Machine-learning estimates, not calculations

- orthorhombic HfO2 (Pca21, #29), Li_i–Sr_Hf pair: ML-estimated DFT-HSE06 (remark: shallow levels aren't counted) transition level above valence band (+2/+1) 0.56 eV
- tetragonal SrTiO3 (I4/mcm), C on O's site next to Ca on Ti's site: ML-predicted DFT-HSE06 (remark: shallow levels aren't counted) transition level above valence band (-3/-4) 3.13 eV
- monoclinic ordered Hf0.5Zr0.5O2 (Pc, #7), Va_Hf–Be_Hf pair, chemically ordered alloy: ML-estimated DFT-HSE06 (remark: shallow levels aren't counted) transition level above valence band (0/-1) 1.49 eV
- β-Si3N4 (P63/m), Zr on Si's site next to interstitial Be: estimated DFT-HSE06 (remark: shallow levels aren't counted) transition level above valence band (-1/-2) 4.93 eV
- rhombohedral perovskite AlLaO3, Mg_Al–K_La pair: estimated DFT-HSE06 (remark: shallow levels aren't counted) transition level above valence band (0/-1) 0.44 eV
- ZrSiO4 (I41/amd), Ba on Si's site next to Na on Zr's site: estimated DFT-HSE06 (remark: shallow levels aren't counted) transition level above valence band (0/-1) 1.37 eV
- rutile SnO2 (P42/mnm), As on Sn's site next to interstitial Sn: ML-estimated DFT-HSE06 (remark: shallow levels aren't counted) transition level above valence band (+3/+1) 2.17 eV
- wurtzite BeO (P63mc), Zr on Be's site next to interstitial Cr: surrogate DFT-HSE06 (remark: shallow levels aren't counted) transition level above valence band (+5/+4) 1.05 eV
- 2H-Se2W, Ta_W–Li_W pair: ML-predicted DFT-HSE06 (remark: shallow levels aren't counted) transition level above valence band (+1/0) 0.03 eV
- alpha-GaN, Be_i–Sn_Ga pair: surrogate DFT-HSE06 (remark: shallow levels aren't counted) transition level above valence band (+3/+1) 2.64 eV
- monoclinic ZrO2 (P21/c), La on Zr's site next to interstitial Zr: surrogate DFT-HSE06 (remark: shallow levels aren't counted) transition level above valence band (-1/-2) 5.11 eV
- cubic diamond (C), Li_i–H_i pair: surrogate DFT-HSE06 (remark: shallow levels aren't counted) transition level above valence band (+2/+1) 0.16 eV
- alpha-quartz O2Si (P3221, #154), Li_i–Te_O pair: estimated DFT-HSE06 (remark: shallow levels aren't counted) transition level above valence band (+3/+2) 0.2 eV
- beta-Ga2O3 (C2/m, #12), Mo_Ga–Cl_O pair: surrogate DFT-HSE06 (remark: shallow levels aren't counted) transition level above valence band (+3/+2) 1.59 eV
- Si-I, Fe_i–Mg_Si pair: estimated DFT-HSE06 (remark: shallow levels aren't counted) transition level above valence band (+1/0) 0.23 eV
- 2H-MoS2 (P63/mmc), B on Mo's site next to Se on S's site: ML-DFT-HSE06 (remark: shallow levels aren't counted) transition level above valence band (0/-1) 0.21 eV